Surrogate-model predictions for real and hypothetical materials (not calculations).

Q: What does ML-r²SCAN+rVV10 give for monolayer GaS on TiN(110)?
A: The rigid work of separation is 1.9 J/m^2.

Task: estimate the ML-r²SCAN+D3 result for amorphous GaGeAsS (atomic ratio Ga:Ge:As:S = 6:13:19:62) (remark: a learned potential made the glass).
Answer: E_form -0.2 eV/atom

Q: What does ML-r²SCAN give for SrLaTiIrO₆ (space group Pm)?
A: The formation energy from the elements is -2.8 eV/atom.

Task: estimate the ML-r²SCAN+rVV10 result for BL CdMn₂O₂Cl₂ (remark: this method failed a lab check).
Answer: work of adhesion 0.30 J/m^2

Q: What does ML-r²SCAN+rVV10 give for KBa2NaSb2 (space group P63/mmc)?
A: The conduction-band effective mass is 0.4 mₑ.

Task: estimate the ML-r²SCAN+U result for the magnesium–copper anti-site defect pair in RaCu₃Mg₄S₁₂ (space group Im-3) (charge: 0).
Answer: swap energy ΔE_swap for two nearby atoms 0.6 eV

Q: What does ML-r²SCAN give for the interface between crystalline MoV and a-HfSiO₄ (remark: a learned potential made the glass; this method failed a lab check)?
A: The effective work function is 4.2 eV.

Task: estimate the ML-r²SCAN result for the (01-12) surface of Bi2(SO4)3 (space group R-3c).
Answer: E_vac − E_VBM 8.1 eV

Task: estimate the ML-r²SCAN result for the (13-42) surface of SrY9HfO15(BO3) (space group P63/m) (from the bulk band edges).
Answer: E_vac − E_VBM 5.9 eV

Q: What does ML-HSE06 give for Sr2Pd3O8 (space group C2/m)?
A: The high-frequency dielectric constant is 5.4.

Task: estimate the ML-r²SCAN result for the (100) surface of Ag2HgSiTe2S2 (space group C2) (from the bulk band edges).
Answer: E_vac − E_VBM 4.9 eV

Task: estimate the ML-r²SCAN+rVV10 result for amorphous Ti₁₁.₃Ta₁₁.₃Zr₆.₉Si₁.₉O₆₈.₆ (remark: a learned potential made the glass).
Answer: Young's modulus of elasticity 106 GPa

Task: estimate the ML-G0W0 with spin-orbit coupling result for ZrO(NO₂)₂ (space group Imm2).
Answer: estimated E_gap 5.1 eV

Task: estimate the ML-r²SCAN result for a (1 1 0)-oriented Cu₂NiSbS₄ surface (space group I-42m).
Answer: γ_surf 0.4 J/m^2

Q: What does ML-r²SCAN+rVV10 give for amorphous Al₂₅.₇P₈.₇Si₁.₈O₆₃.₈ (remark: a learned potential made the glass)?
A: The density ρ is 2.8 g/cm³.

Task: estimate the ML-r²SCAN result for ZrNb₂ (space group Fd-3m).
Answer: electron-phonon resistivity at 300 K 79 μΩ cm